Predictions of a model fitted to DFT for possibly hypothetical materials

With ML-DFT (r2SCAN), we obtain for hexagonal La5RhPb3 in P6_3/mcm, no. 193 an estimated Eg of 0.00 eV.
With ML-DFT (r2SCAN), we obtain for cubic CuTa3N2 in Pm-3, no. 200 a modulus of rigidity of 129 GPa.